Properties predicted by machine learning for possibly hypothetical materials

ML-r2SCAN+rVV10 predicts that amorphous silicon-hydrogen (58 at.% Si and 42 at.% H, density 2.288 g/cm³) (remark: a learned potential made the glass) has a ΔE_form of 0.24 eV atom⁻¹. ML-r2SCAN+rVV10 gives AsTeSe4 in C2/m a predicted energy gap of 0.00 eV. ML-RPBE gives the (001) surface of SrMgSi in P4/nmm an energy of carbon adsorption with the revised Perdew–Burke–Ernzerhof (RPBE) functional of 3.73 eV. ML-HSE06 + spin-orbit coupling predicts that the junction between Al₀.₈₇₅Ga₀.₁₂₅As₀.₇₅P₀.₂₅ and Ge₀.₈₇₅Sn₀.₁₂₅ on a (110) GaP substrate (remark: this method failed a lab check) has a conduction band offset ΔEc (positive if lower in Al₀.₈₇₅Ga₀.₁₂₅As₀.₇₅P₀.₂₅) of -0.15 eV. ML-DD-r2SCANH with spin-orbit coupling predicts that Sr3PbF8 in I4/mmm has a predicted energy gap of 9.06 eV. ML-r2SCAN gives the (110) tetragonal Mn₄RhGe surface in #131 a work function Φ of 4.14 eV. ML-r2SCAN+U predicts that the (11-4) surface of Ti3Fe2O9 in C2/c (from the bulk band edges) has an ionization potential of 7.36 eV. ML-r2SCAN predicts that monoclinic Na₃Ca₂PuO₆ in #12 has an effective mass of a hole (m*h) of 17.2 mₑ. ML-PBEsol predicts that Ba11GeO12 in Cm has a formation enthalpy of -2.49 eV atom⁻¹. ML-r2SCAN predicts that the (100) surface of YScNi2Sb2 in P-4m2 has an ionization potential of 3.72 eV. ML-r2SCAN gives Bi in Pt at 650 K a free energy change per solute atom on segregation from the bulk to grain boundaries of -0.70 eV. ML-r2SCAN+rVV10 predicts that Pd2PtBi6 in P-31m has a rigidity modulus of 24.9 GPa.